Machine-learning estimates, not calculations

Compound	Functional	Work of separation [J/m²]
Pm-3m NiAl(110) on Pm-3m TaIr3(111)	ML-estimated r2SCAN+rVV10	4.2